Within ML-r2SCAN, TaGe₂ on top of N-terminated diamond(111) is found to have an interfacial energy of 4.73 J/m2. Within ML-r2SCAN, NbRh on top of GaP(110) is found to have an interfacial energy of 0.38 J/m2.